Properties predicted by machine learning for real and hypothetical materials (not simulated directly).

ML-r2SCAN+rVV10 predicts that the neutral lanthanum vacancy in La$_5$YO$_6$Te$_3$ (Imm2, orthorhombic) (La-rich) has a defect formation enthalpy ΔH$_f$ of 9.14 eV.
ML-r2SCAN meta-GGA predicts that the neutral selenium vacancy in AlSc$_6$Se$_3$ (P2$_1$/m, monoclinic) (Se-rich) has a defect formation enthalpy ΔH$_f$ of 4.20 eV.
ML-r2SCAN meta-GGA predicts that a neutral Sr vacancy in SrTa2O6 (P4/mmm) (Sr-rich) has a defect formation enthalpy ΔH$_f$ of 10.26 eV.
ML-r2SCAN meta-GGA predicts that the neutral nitrogen vacancy in ZrSnW$_2$N$_6$ (P$\bar{3}$, trigonal) (N-rich) has a defect formation enthalpy ΔH$_f$ of 2.19 eV.
ML-r2SCAN+U gives a neutral Fe vacancy in FeCo2O4 (I41/amd) (Fe-rich) a defect formation enthalpy ΔH$_f$ of 2.78 eV.
ML-r2SCAN meta-GGA gives the neutral cobalt vacancy in Ce$_2$Co$_5$B$_2$ (P6$_3$/mmc, hexagonal) (Co-rich) a defect formation enthalpy ΔH$_f$ of 1.40 eV.
ML-r2SCAN meta-GGA gives the neutral oxygen vacancy in La$_4$Gd$_2$Nb$_4$O$_{21}$ (C2/m, monoclinic) (O-rich) a defect formation enthalpy ΔH$_f$ of 0.41 eV.
ML-r2SCAN meta-GGA gives the neutral cadmium vacancy in TlRhCd$_2$ (R3m, rhombohedral) (Cd-rich) a defect formation enthalpy ΔH$_f$ of 0.68 eV.
ML-r2SCAN+rVV10 gives the neutral chlorine vacancy in ZnGd$_6$Cl$_{12}$ (R$\bar{3}$, rhombohedral) (Cl-rich) a defect formation enthalpy ΔH$_f$ of 4.63 eV.
ML-r2SCAN meta-GGA predicts that a neutral Sn vacancy in Ni9SnSi2 (P4/mmm) (Sn-rich) has a defect formation enthalpy ΔH$_f$ of 2.55 eV.
ML-r2SCAN meta-GGA predicts that the neutral oxygen vacancy in ordered AgGa$_{0.5}$Al$_{0.5}$O$_2$ (C2/c, monoclinic) (O-rich) has a defect formation enthalpy ΔH$_f$ of 4.19 eV.
ML-r2SCAN meta-GGA gives the neutral nitrogen vacancy in Er$_3$AlN$_4$ (Cmmm, orthorhombic) (N-rich) a defect formation enthalpy ΔH$_f$ of 3.01 eV.
ML-r2SCAN+U predicts that the neutral cobalt vacancy in BiCoMn$_2$O$_6$ (P1, triclinic) (Co-rich) has a defect formation enthalpy ΔH$_f$ of 2.67 eV.
ML-r2SCAN+rVV10 gives the neutral sulfur vacancy in Ag$_3$CuS$_2$ (R$\bar{3}$m, rhombohedral) (S-rich) a defect formation enthalpy ΔH$_f$ of 1.97 eV.
ML-r2SCAN meta-GGA predicts that the neutral oxygen vacancy in Cd$_2$BeO$_3$ (Cmc2$_1$, orthorhombic) (O-rich) has a defect formation enthalpy ΔH$_f$ of 3.19 eV.
ML-r2SCAN meta-GGA predicts that a neutral Cr vacancy in Cr5O2P (I4/mcm) (Cr-rich) has a defect formation enthalpy ΔH$_f$ of 0.08 eV.
ML-r2SCAN meta-GGA gives the neutral nickel vacancy in NiSn$_7$ (Fm$\bar{3}$m, cubic) (Ni-rich) a defect formation enthalpy ΔH$_f$ of 0.52 eV.
ML-r2SCAN meta-GGA gives the neutral oxygen vacancy in copper chromate (CuCrO$_4$) (P$\bar{1}$, triclinic) (O-rich) a defect formation enthalpy ΔH$_f$ of 2.01 eV.
ML-r2SCAN meta-GGA gives the neutral nitrogen vacancy in Sc$_3$In$_2$N$_4$ (C2/m, monoclinic) (N-rich) a defect formation enthalpy ΔH$_f$ of 1.30 eV.
ML-r2SCAN meta-GGA predicts that the neutral oxygen vacancy in cadmium zirconate (CdZrO$_3$) (R$\bar{3}$, rhombohedral) (O-rich) has a defect formation enthalpy ΔH$_f$ of 5.02 eV.
ML-r2SCAN meta-GGA predicts that the neutral oxygen vacancy in Na$_2$CuO$_2$ (Immm, orthorhombic) (O-rich) has a defect formation enthalpy ΔH$_f$ of 3.20 eV.
ML-r2SCAN meta-GGA predicts that a neutral F vacancy in Rb3Ag2HgF9 (P-3m1) (F-rich) has a defect formation enthalpy ΔH$_f$ of 2.11 eV.
ML-r2SCAN meta-GGA gives the neutral sulfur vacancy in Ag$_3$Sb$_4$S$_8$ (C2/m, monoclinic) (S-rich) a defect formation enthalpy ΔH$_f$ of 0.31 eV.
ML-r2SCAN meta-GGA gives the neutral oxygen vacancy in nickel tantalate (NiTa$_2$O$_6$) (Pbcn, orthorhombic) (O-rich) a defect formation enthalpy ΔH$_f$ of 5.92 eV.
ML-r2SCAN+rVV10 gives the neutral aluminum vacancy in CoIn$_3$Al$_8$Sb$_{12}$ (P1, triclinic) (Al-rich) a defect formation enthalpy ΔH$_f$ of 2.19 eV.
ML-r2SCAN+rVV10 gives a neutral Mg vacancy in MgSnSb2 (I41/amd) (Mg-rich) a defect formation enthalpy ΔH$_f$ of 1.56 eV.
ML-r2SCAN+rVV10 predicts that the neutral antimony vacancy in YSc$_5$Sb$_5$Mo$_2$S$_6$ (Pm, monoclinic) (Sb-rich) has a defect formation enthalpy ΔH$_f$ of 0.82 eV.
ML-r2SCAN meta-GGA predicts that the neutral hydrogen vacancy in hydrogen peroxide (H$_2$O$_2$) (P6$_3$/mmc, hexagonal) (H-rich) has a defect formation enthalpy ΔH$_f$ of 2.76 eV.
ML-r2SCAN meta-GGA predicts that the neutral indium vacancy in Hf$_4$InSi$_3$Sn$_3$B (P$\bar{6}$m2, hexagonal) (In-rich) has a defect formation enthalpy ΔH$_f$ of 0.37 eV.
ML-r2SCAN meta-GGA gives the neutral silver vacancy in Ba$_4$Tl$_3$InAg$_4$F$_{24}$ (Pbca, orthorhombic) (Ag-rich) a defect formation enthalpy ΔH$_f$ of 0.88 eV.
ML-r2SCAN+rVV10 predicts that the neutral selenium vacancy in Tl$_4$Ta$_2$Se$_{11}$ (P$\bar{1}$, triclinic) (Se-rich) has a defect formation enthalpy ΔH$_f$ of 0.62 eV.
ML-r2SCAN meta-GGA predicts that a neutral S vacancy in Nd2SnS (C2/c) (S-rich) has a defect formation enthalpy ΔH$_f$ of 5.16 eV.